* (110)-oriented TiFeIrAl surface (No. 216): ML-RPBE adsorption energy of NH by RPBE -0.81 eV
* (116)-oriented AgHf2 surface (No. 141): an ML model of the study of adsorption in HSE06+D4 (starting from r2SCAN's structures) adsorption energy of H by HSE06+D4 -1.22 eV
* (01-1)-oriented Mn3Ge9Co surface (No. 1): ML-RPBE adsorption energy of S by RPBE -0.72 eV
* (11-20)-oriented Ca2Ni16Zn surface (No. 160): an ML model of the study of adsorption in HSE06 (starting from r2SCAN's structures) adsorption energy of O by HSE06 -0.97 eV
* (111)-oriented Tb4ZnSe3 surface (No. 221): ML-DFT (r2SCAN) adsorption energy of N by r2SCAN -1.61 eV
* (110)-oriented Sc4PdPt3 surface (No. 123): an ML model of the study of adsorption in HSE06+D4 (starting from r2SCAN's structures) adsorption energy of CO by HSE06+D4 -1.58 eV
* (100)-oriented MgW6S8 surface (No. 1): ML-RPBE adsorption energy of O by RPBE 0.10 eV
* (100)-oriented Ag2Ti2O5 surface (No. 33): ML-RPBE adsorption energy of N by RPBE 2.25 eV
* LaAgZnAl (F-43m), (100) surface: ML-DFT (r2SCAN) adsorption energy of O by r2SCAN -2.18 eV
* (001)-oriented La4Ir3Ga surface (No. 25): ML-BEEF-vdW, on RPBE's structures adsorption energy of CO by BEEF-vdW -1.78 eV
* (112)-oriented ScAgAl5 surface (No. 123): ML-RPBE adsorption energy of C by RPBE 2.35 eV
* (101)-oriented PtCu surface (No. 123): ML-RPBE adsorption energy of N by RPBE 0.85 eV